Output of a DFT surrogate for possibly hypothetical materials (not first-principles results)

formula	theory	remark	n-SBH [eV]
1L MoS2 in contact with NbSe2	ML-r²SCAN+rVV10 with HSE06 band edges	this method failed a lab check	1.4
1L MoSSe (S side down) in contact with TiS2	ML-r²SCAN+rVV10 with HSE06 band edges	this method failed a lab check	1.4
monolayer PtSe2 on ZrSiS	ML-r²SCAN+rVV10 with HSE06 band edges	this method failed a lab check	0.8
1L PtSe2 in contact with In (001)	ML-r²SCAN+rVV10 with HSE06 band edges	this method failed a lab check	0.7